Rough figures, taken from calculations and perturbed at random.

The value we adopt for the approximate r2SCAN+rVV10 with HSE06 band edges valence offset (film less substrate) of Ia-3 Mg3P2(100) on P-4m2 Si3Ge(110) [diamond structure (100)] is about -1.43 eV.
The approximate r2SCAN+rVV10 with HSE06 band edges result for the valence offset (film less substrate) of BaF2(111) on SrTiO3(110) is -3.17 eV.
Within the approximate r2SCAN+rVV10 with HSE06 band edges approximation, the valence offset (film less substrate) for P4mm BaTiO3(100) on Pbam PbZrO3(001) takes the value -0.01 eV.
The valence offset (film less substrate) for BaCu2O2(100) on BiO2(100), according to approximate r2SCAN+rVV10 with HSE06 band edges, is 1.43 eV.
System: Ga3PO7(11-20) on Si(111); functional: approximate r2SCAN+rVV10 with HSE06 band edges; valence offset (film less substrate): -2.81 eV.
Note on Zr3GeO8(001) on BaTiF6(10-10): valence offset (film less substrate) with approximate r2SCAN+rVV10 with HSE06 band edges is 1.93 eV.
Density functional theory with approximate r2SCAN+rVV10 with HSE06 band edges puts the valence offset (film less substrate) for Sb2Te3(0001) on BaAgP(0001) at about -0.7 eV.
In approximate r2SCAN+rVV10 with HSE06 band edges, the valence offset (film less substrate) associated with YOF(0001) on SmSF(001) (remark: 4f levels left out) is about -2.2 eV.
We report the approximate r2SCAN+rVV10 with HSE06 band edges valence offset (film less substrate) for Zr3GeO8(001) on SrO2(001) as -2.2 eV.
Method: approximate r2SCAN+rVV10 with HSE06 band edges; property: valence offset (film less substrate); structure: Ge(111) on Zr2N2S(0001); value: 0.85 eV.
